Approximate values from a learned model (not first-principles results).

Within ML-DFT-HSE06, Cr<sub>2</sub>Ge<sub>3</sub>O<sub>9</sub> in C2/m, #12 is found to have a predicted band gap of 4.29 eV.

TaZn<sub>2</sub>GePd<sub>4</sub>Ru in I-4m2, #119 was studied in ML-DFT-HSE06, where its predicted band gap equals 0.00 eV.

Within ML-DFT-HSE06, Zn<sub>2</sub>SnAs in Pca2<sub>1</sub>, #29 is found to have a predicted band gap of 0.00 eV.

Within ML-DFT-HSE06, Na<sub>2</sub>VO(P<sub>2</sub>O<sub>7</sub>) in P2<sub>1</sub>/c, #14 is found to have a predicted band gap of 4.14 eV.

Within ML-DFT-HSE06, monoclinic KZn15S15Cl in Pm is found to have a predicted band gap of 3.19 eV.

Li<sub>24</sub>ScV<sub>10</sub>PoO<sub>41</sub> in P-1, #2 was studied in ML-DFT-HSE06, where its predicted band gap equals 1.60 eV.

HgFe<sub>2</sub>F<sub>8</sub> in C2/m, #12 was studied in ML-DFT-HSE06, where its predicted band gap equals 4.48 eV.

Within ML-DFT-HSE06, W<sub>24</sub>N<sub>47</sub>Cl in C2, #5 is found to have a predicted band gap of 0.75 eV.